# Predictions of a model fitted to DFT for known or invented materials (not first-principles results)

We ran ML-r2SCAN with HSE06's shift on a-Al₀.₅₆Y₀.₄₄O₀.₉₁N₀.₃₉ (remark: a learned potential made the glass; this method failed a lab check) and found that its predicted Tauc gap is 4.11 eV.
We ran ML-r2SCAN with HSE06's shift on a-Ge₄₈Se₃₁Sn₂₁ (remark: a learned potential made the glass; this method failed a lab check) and found that its predicted Tauc gap is 0.40 eV.
When a-Te₄₄S₂₈Ag₂₄Ge₄ is calculated with ML-r2SCAN with HSE06's shift (remark: a learned potential made the glass; this method failed a lab check), the predicted Tauc gap is 0.47 eV.
We ran ML-r2SCAN with HSE06's shift on a-B₂O₃-MgO-SiO₂ (23.9 mol% MgO and 5.1 mol% SiO₂, balance B₂O₃) (remark: a learned potential made the glass; this method failed a lab check) and found that its predicted Tauc gap is 7.47 eV.
We ran ML-r2SCAN with HSE06's shift on In₄₇Ge₂₉Ni₂₄ metallic glass (remark: a learned potential made the glass; this method failed a lab check) and found that its predicted Tauc gap is 1.12 eV.
We ran ML-r2SCAN with HSE06's shift on amorphous La96Zr4 oxynitride with 10% N (remark: a learned potential made the glass; this method failed a lab check) and found that its predicted Tauc gap is 3.32 eV.
We ran ML-r2SCAN with HSE06's shift on amorphous As29Sc54Se17 (remark: a learned potential made the glass; this method failed a lab check) and found that its predicted Tauc gap is 2.54 eV.
We ran ML-r2SCAN with HSE06's shift on a-TiO₂-ZrO₂-Y₂O₃-Lu₂O₃ (36 mol% ZrO₂, 8.1 mol% Y₂O₃ and 8.1 mol% Lu₂O₃, balance TiO₂) (remark: a learned potential made the glass; this method failed a lab check) and found that its predicted Tauc gap is 4.36 eV.
We ran ML-r2SCAN with HSE06's shift on a-Hf₀.₅₆Al₀.₄₄O₁.₄₈N₀.₂ (remark: a learned potential made the glass; this method failed a lab check) and found that its predicted Tauc gap is 4.55 eV.
We ran ML-r2SCAN with HSE06's shift on a-Si₀.₇₃Te₀.₂₇O₂ (remark: a learned potential made the glass; this method failed a lab check) and found that its predicted Tauc gap is 4.17 eV.
We ran ML-r2SCAN with HSE06's shift on Nb₅₄Ag₄₆ metallic glass (remark: a learned potential made the glass; this method failed a lab check) and found that its predicted Tauc gap is 2.31 eV.
When amorphous Ge30Si22Te42Se6 is calculated with ML-r2SCAN with HSE06's shift (remark: a learned potential made the glass; this method failed a lab check), the predicted Tauc gap is 0.73 eV.
We ran ML-r2SCAN with HSE06's shift on a-HfO₂-PbO-SiO₂ (22 mol% PbO and 9 mol% SiO₂, balance HfO₂) (remark: a learned potential made the glass; this method failed a lab check) and found that its predicted Tauc gap is 4.08 eV.
When a-Ba₅₃Se₃₉Te₈ is calculated with ML-r2SCAN with HSE06's shift (remark: a learned potential made the glass; this method failed a lab check), the predicted Tauc gap is 2.46 eV.
When a-Si₀.₉₈Mg₀.₀₂O₁.₅₁N₀.₃₁ is calculated with ML-r2SCAN with HSE06's shift (remark: a learned potential made the glass; this method failed a lab check), the predicted Tauc gap is 5.99 eV.
When amorphous Cu42P34Ga18Li6 oxide is calculated with ML-r2SCAN with HSE06's shift (remark: a learned potential made the glass; this method failed a lab check), the predicted Tauc gap is 4.20 eV.
We ran ML-r2SCAN with HSE06's shift on amorphous Ge23Se55Te22 (remark: a learned potential made the glass; this method failed a lab check) and found that its predicted Tauc gap is 1.28 eV.
We ran ML-r2SCAN with HSE06's shift on a-Si₄₉Ge₂₈Se₂₃ (remark: a learned potential made the glass; this method failed a lab check) and found that its predicted Tauc gap is 1.06 eV.
We ran ML-r2SCAN with HSE06's shift on a-SiO₂-MgO-P₂O₅ (34.2 mol% MgO and 3.6 mol% P₂O₅, balance SiO₂) (remark: a learned potential made the glass; this method failed a lab check) and found that its predicted Tauc gap is 6.39 eV.
We ran ML-r2SCAN with HSE06's shift on a-Ge₄₈Te₄₄As₈ (remark: a learned potential made the glass; this method failed a lab check) and found that its predicted Tauc gap is 0.35 eV.
We ran ML-r2SCAN with HSE06's shift on amorphous Si73B22Al5 oxynitride with 18% N (remark: a learned potential made the glass; this method failed a lab check) and found that its predicted Tauc gap is 5.94 eV.
We ran ML-r2SCAN with HSE06's shift on a-Ga₅₄Se₃₇P₉ (remark: a learned potential made the glass; this method failed a lab check) and found that its predicted Tauc gap is 1.34 eV.
When a-Se₆₀Si₂₃As₁₇ is calculated with ML-r2SCAN with HSE06's shift (remark: a learned potential made the glass; this method failed a lab check), the predicted Tauc gap is 2.14 eV.
When a-Te₀.₄₄Ge₀.₃₂Ti₀.₂₄O₂ is calculated with ML-r2SCAN with HSE06's shift (remark: a learned potential made the glass; this method failed a lab check), the predicted Tauc gap is 3.83 eV.
When a-Te₄₆Se₃₅Ga₁₉ is calculated with ML-r2SCAN with HSE06's shift (remark: a learned potential made the glass; this method failed a lab check), the predicted Tauc gap is 0.73 eV.
When amorphous MgO/P₂O₅-doped ZrO₂ (20.6 mol% MgO and 3.1 mol% P₂O₅) is calculated with ML-r2SCAN with HSE06's shift (remark: a learned potential made the glass; this method failed a lab check), the predicted Tauc gap is 5.24 eV.
We ran ML-r2SCAN with HSE06's shift on amorphous Sb25Ge40Te35 (remark: a learned potential made the glass; this method failed a lab check) and found that its predicted Tauc gap is 0.30 eV.
When a-SiO₂-Y₂O₃-Al₂O₃ (18 mol% Y₂O₃ and 15.3 mol% Al₂O₃, balance SiO₂) is calculated with ML-r2SCAN with HSE06's shift (remark: a learned potential made the glass; this method failed a lab check), the predicted Tauc gap is 6.45 eV.
We ran ML-r2SCAN with HSE06's shift on a-BaO-SiO₂-B₂O₃ (46.9 mol% SiO₂ and 4.2 mol% B₂O₃, balance BaO) (remark: a learned potential made the glass; this method failed a lab check) and found that its predicted Tauc gap is 5.83 eV.
When a-Zr₀.₇₇Te₀.₂₃O₂ is calculated with ML-r2SCAN with HSE06's shift (remark: a learned potential made the glass; this method failed a lab check), the predicted Tauc gap is 4.19 eV.
When a-Si₀.₄₉Al₀.₄₃Ta₀.₀₈O₁.₂₂N₀.₄₁ is calculated with ML-r2SCAN with HSE06's shift (remark: a learned potential made the glass; this method failed a lab check), the predicted Tauc gap is 4.75 eV.
When a-Te₇₅Ge₂₀P₅ is calculated with ML-r2SCAN with HSE06's shift (remark: a learned potential made the glass; this method failed a lab check), the predicted Tauc gap is 0.58 eV.